Surrogate-model predictions

P63/mmc MoSe2(0001) on P4/nmm AgLaOS(001) was studied in estimated r2SCAN+rVV10, where its ideal work of separation (W_sep) equals 0.7 J/m2.
CaTi2O4(001) on top of GdNbO4(110) was studied in estimated r2SCAN+rVV10 (remark: this method failed a lab check: work of separation), where its ideal work of separation (W_sep) equals 1.7 J/m2.
Nb2AlC(0001) on top of Sr2TiO4(110) was studied in estimated r2SCAN+rVV10 (remark: this method failed a lab check: work of separation), where its ideal work of separation (W_sep) equals 1.9 J/m2.
C2/m NbSb2(10-1) on Pnma BaCl2(100) was studied in estimated r2SCAN+rVV10 (remark: this method failed a lab check: work of separation), where its ideal work of separation (W_sep) equals 0.3 J/m2.
P-3m1 Ta2C(10-10) on Fm-3m InTe(111) was studied in estimated r2SCAN+rVV10, where its ideal work of separation (W_sep) equals 2.5 J/m2.
P4/mmm FePt(001) on P42/mnm TiO2(110) was studied in estimated r2SCAN+rVV10 (remark: this method failed a lab check: work of separation), where its ideal work of separation (W_sep) equals 1.9 J/m2.
VB2(10-12) on top of Ca4Sb2O(001) was studied in estimated r2SCAN+rVV10 (remark: this method failed a lab check: work of separation), where its ideal work of separation (W_sep) equals 1.5 J/m2.
Within estimated r2SCAN+rVV10, Cu15Si4(100) on top of SnO2(100) (remark: this method failed a lab check: work of separation) is found to have an ideal work of separation (W_sep) of 1.4 J/m2.